Estimates, from a fitted model

# ML-estimated longitudinal sound velocity [km·s⁻¹]; ML-estimated thermal conductivity [W/(m K)]
Cr2RhC | 6.3 15.0
ErScTe₃ | 3.47 1.04
V₀.₉₆W₀.₀₄ | 5.8 28.4
Na₂SrCdSbP | 4.02 1.06
GeS₃Sb₄ | 3.36 1.15
Cu0.52Ag0.48InTe2 | 3.37 1.88
La₃Nd₅O₁₂ | 5.3 2.04
Co₃Pr₀.₁₅Y₀.₈₅ | 4.73 10.4
Ho₂NiC₂ | 5.0 12.3
VAg₃ | 4.00 29.3
CuRh₂Se₃.₇₉S₀.₂₁ | 4.16 1.82
BaSrSn | 3.11 0.81
Li₂BeCl₄ | 4.31 1.64
LuPd₀.₉Rb₀.₁Sb | 3.84 6.5
SrMnTe | 3.70 2.09
HoAlSi | 5.7 24.8
Zr₁₀Cr₀.₉₄Ga₀.₀₆Sb₅ | 4.88 3.18
MnB12 | 12.7 39.2
Ba₄C₂N | 2.91 0.95
MnOS3 | 4.42 2.47
Mg3Ga2 (P4/mbm) | 4.71 32.3
Ba4P2O (I4/mmm) | 3.94 0.85
Pd₀.₇₅Pt₀.₂₅ | 4.41 66
AgCd₂InSe₄ (I-42m, no. 121) | 3.54 1.61